Estimates for ideal, clean interfaces

R-3m RbSmSe2 (0001) on C2/c YNbO4 (010) was studied in ML-estimated r²SCAN+rVV10, where its interfacial work of separation equals 0.27 J m⁻².